Sc2Co3Si [P63/mmc], (0001) facet
functional: ML-RPBE
adsorption energy of O by RPBE: -1.27 eV

HfSnS3 [P21/m]
functional: ML-r2SCAN+rVV10
bulk modulus: 34.7 GPa

TbFe3(AlO3)4 [R32]
functional: ML-r2SCAN+U and HSE06
static permittivity: 18.7

In8Al16AsN23 [Pm]
functional: an ML model of a calculation of effective masses (r2SCAN on HSE06's structure, without spin-orbit coupling)
mean hole mass: 1.51 mₑ

AgCuCdSiS4 [Pc], Cl on S's site
functional: ML-HSE
remark: further charges may be stable
transition level above valence band (0/-1): 2.20 eV

amorphous Nb64Zr33Si3 oxide
functional: ML-r²SCAN
remark: a learned potential made the glass
static dielectric constant: 22.1

a-Ti0.9Ta0.1O2.05/InGaAs2
functional: ML-r2SCAN with hybrid band edges
remark: a learned potential made the glass; this method failed a lab check
electron barrier: 1.47 eV

La2MgTiO6 [P21/c], (111) facet
functional: ML-r²SCAN
surface energy: 1.26 J/m2

In0.5625Al0.0625Ga0.375As/In0.3125Al0.6875As0.8125Sb0.1875 heterostructure, pseudomorphic on GaP0.5Sb0.5(001)
functional: ML-HSE06 + spin-orbit coupling
remark: this method failed a lab check
hole barrier from the first layer into the second: 0.06 eV

BeTi [P213]
functional: ML-r²SCAN
predicted band gap: 0.00 eV

Zn0.875Mg0.125S0.9375Te0.0625/Al0.4375Ga0.5625As0.9375Sb0.0625 on GaAs0.3125P0.6875(001)
functional: ML-HSE06 + spin-orbit coupling
remark: this method failed a lab check
electron barrier from the first layer into the second: 0.05 eV

Cr3Ge on ZnSe(001)
functional: ML-r2SCAN with HSE06 band edges
remark: this method failed a lab check
electron barrier: 1.22 eV